Estimates from a network trained on simulations for possibly hypothetical materials (not simulated directly)

ML-r2SCAN+D4 gives AgBBr4 in I-4 (remark: without LO-TO splitting) a highest Γ-point phonon frequency of 576 1/cm.

ML-r²SCAN predicts that AgNpP2O8 in C2/m has an effective mass of electrons of 8.8 mₑ.

ML-r2SCAN+U predicts that the (102) surface of ZnBi2(PO4)2·H2O in P21/c has an ionization potential of 6.53 eV.

ML-r²SCAN gives paired As-on-Ni and Ni-on-As antisites in Ni8V2As in C2/m (charge: 0) an energy cost of swapping two nearby atoms of 1.59 eV.

ML-r2SCAN+rVV10 with HSE06 band edges gives BP(110) (F-43m) covered by Nb(110) (Im-3m) (remark: this method failed a lab check) a Schottky barrier height for electrons of 1.04 eV.

ML-r²SCAN gives Fe3Ir on amorphous Al2O3 (remark: a learned potential made the glass) an unrelaxed work of separation of 1.97 J/m².

ML-DD-RSH-CAM predicts that a H_i center in InNbO4 (indium niobate) in P2/c (remark: further charges may be stable) has an ε(+1/0) − E_v of 4.91 eV.

ML-r²SCAN predicts that the (121) surface of Ga2AsF3 in Ibam has an ionization potential of 6.22 eV.

ML-r2SCAN+rVV10 gives amorphous Ca27.1Si10.6Zr4.7O57.6 (remark: a learned potential made the glass) an elastic modulus of 78 GPa.

ML-r2SCAN+rVV10 gives CuO4 in P21/c a formation enthalpy of -0.20 eV per atom.

an ML model of the study of adsorption in HSE06 (starting from r2SCAN's structures) gives the (110) surface of ZnBe2Rh2 in I4/mmm a HSE06 adsorption energy of CO of -1.87 eV.

ML-HSE06+SOC gives the GaAsSb (Sb content 56.25%)/MgSTe (Te content 43.75%) heterojunction grown on AlAs0.25Sb0.75(001) (remark: this method failed a lab check) an E_v(GaAs0.4375Sb0.5625) - E_v(MgS0.5625Te0.4375) of 1.53 eV.

ML-r²SCAN gives Y2Te3AtOs2 in I4/mmm a bulk modulus B of 40.8 GPa.

ML-r2SCAN with HSE06's shift gives amorphous La21.3Al14.6Y8.4O34N21.7 (remark: a learned potential made the glass; this method failed a lab check) a predicted Tauc gap of 3.30 eV.

ML-r²SCAN predicts that In2ZnY in P4/mmm has a bulk modulus B of 67 GPa.

ML-r2SCAN with HSE06 band edges predicts that a VCoSi/H-terminated diamond(111) stack (remark: this method failed a lab check) has a Schottky barrier height for electrons of 4.81 eV.

ML-r2SCAN+rVV10 gives the Sr4P2O(110) (I4/mmm)/Pd4S(110) (P-421c) interface, fit 4 (remark: this method failed a lab check) a work per unit area to separate the interface into two free surfaces of 2.17 J/m².

ML-r2SCAN+rVV10 gives C22H34N2Cr2O20 in P-1 a modulus of elasticity in shear of 9.6 GPa.

ML-HSE06 gives Ag3CsF7 in P4/m a predicted E_g of 1.25 eV.

ML-r2SCAN+rVV10 gives Pm-3m YPt3(111) on P-3m1 MgAl2C2(0001) (remark: this method failed a lab check) a work per unit area to separate the interface into two free surfaces of 2.17 J/m².

ML-r²SCAN predicts that the (100) surface of Zn4ErSr in F-43m has a surface energy of 0.95 J/m².

an ML model of a dielectric-dependent hybrid+SOC gives the β-(Sc0.375Ga0.625)2O3/β-Ga2O3 heterojunction grown on β-Al0.5Ga1.5O3(001) (remark: this method failed a lab check) an E_v(β-Sc0.75Ga1.25O3) - E_v(β-Ga2O3) of 0.03 eV.

ML-HSE06+SOC predicts that the ZnO/InGaN (In content 6.25%) heterojunction grown on Cd0.25Zn0.75O(0001) (remark: this method failed a lab check) has an E_v(ZnO) - E_v(In0.0625Ga0.9375N) of -0.05 eV.

ML-r²SCAN gives Ti6Zn6N in Fd-3m a modulus of elasticity in shear of 87 GPa.